Rough figures, taken from calculations and perturbed at random.

The approximate r2SCAN functional places the upper bound to the energy barrier for migration in three dimensions for interstitial vanadium diffusion in rutile tin dioxide (#136, q=+3, unpaired electrons: 2) at 1.51 eV.
The value we adopt for the approximate r2SCAN upper-bound estimate of the (1 0 0) in-plane migration energy barrier of Ti migration by the vacancy mechanism in ZrO2 (P21/c, monoclinic, on Zr's site, paired with a vacancy of Zr, charge -4) is about 2.28 eV.
Estimated upper-bound estimate of the (2 0 1̄) in-plane migration energy barrier for Wᵢ diffusion in β-gallium oxide (#12, q=+6) (remark: r2SCAN's barrier changed by +0.30 eV from the smaller supercell to the larger, so it may not be converged in the cell's size; The r2SCAN search in 90 sites also met a path whose top is at only about 1.7 eV) (approximate r2SCAN): about 2.9 eV.
Within the approximate r2SCAN approximation, the upper bound to the energy barrier for migration in three dimensions for Mgᵢ diffusion in β-gallium oxide (#12, q=+2) takes the value about 1.02 eV.
Here the upper bound to the energy barrier for migration in three dimensions for diffusion of the F_O-V_O complex in wurtzite beryllium oxide (#186, q=+1) (remark: At the highest saddle the closed shell isn't the lowest electronic state) is given by approximate r2SCAN as 5.5 eV.
Here the upper bound to the energy barrier for migration in three dimensions for F migration by the vacancy mechanism in GaN (P63mc, wurtzite, on N's site, paired with a vacancy of N, charge +3) (remark: The guest and the vacancy have formal charges of one sign, so they may repel, and be kept together only by the definition) is given by approximate r2SCAN as 4.36 eV.
Note that the approximate r2SCAN upper bound to the energy barrier for migration in three dimensions for Mg migration by the vacancy mechanism in HfO2 (P21/c, monoclinic, on Hf's site, paired with a vacancy of Hf, charge -6) (remark: The guest and the vacancy have formal charges of one sign, so they may repel, and be kept together only by the definition) is 3.7 eV.
Note on Hᵢ diffusion in orthorhombic disilicon dinitride oxide (#36, q=-1): upper bound to the energy barrier for migration in three dimensions with approximate r2SCAN is about 2.47 eV.
For Clᵢ diffusion in zircon-type ZrSiO₄ (#141, q=-1) (remark: In r2SCAN a form with the displaced host atom further from the guest, or the host further rearranged, lies up to 0.5 eV below the lowest compact form), the upper bound to the energy barrier for migration in three dimensions expected from approximate r2SCAN is 0.5 eV.
Approximate r2SCAN predicts the upper bound to the energy barrier for migration in three dimensions for diffusion of the F_O-V_O complex in polar orthorhombic hafnium oxide (#29, q=+1) (remark: At the highest saddle the closed shell isn't the lowest electronic state; If the spin changes on the way, to 2 unpaired electrons, the barrier in r2SCAN could be as low as 2.42 eV; If the spin changes on the way, to 2 unpaired electrons, the barrier in HSE06 could be as low as 2.57 eV; In r2SCAN, in the smaller cell, this record's own spin lies at only 1.73 eV at the highest saddle of the path with 2 unpaired electrons) to be 3.3 eV.
If you need the upper bound to the energy barrier for migration in three dimensions for Beᵢ diffusion in polar orthorhombic hafnium oxide (#29, q=+2), approximate r2SCAN gives 3.3 eV.
Estimated upper-bound estimate of the (2 0 1̄) in-plane migration energy barrier for Caᵢ diffusion in β-gallium oxide (#12, q=+2) (approximate r2SCAN): 2.00 eV.
At the approximate r2SCAN level, the upper bound to the energy barrier for migration in three dimensions for Gaᵢ diffusion in zircon-type ZrSiO₄ (#141, q=+3) is 1.68 eV.
Property: upper bound to the energy barrier for migration in three dimensions; system: Moᵢ diffusion in wurtzite zinc oxide (#186, q=+3, unpaired electrons: 3) (remark: In r2SCAN a form with the displaced host atom further from the guest, or the host further rearranged, lies up to 0.2 eV below the lowest compact form); approximate r2SCAN value: 1.20 eV.
